Estimated by a model fitted to DFT

C (Fd-3m), Mg_C-F_i complex by estimated HSE06 (remark: shallow levels aren't counted) → transition level above valence band (0/-1) 1.85 eV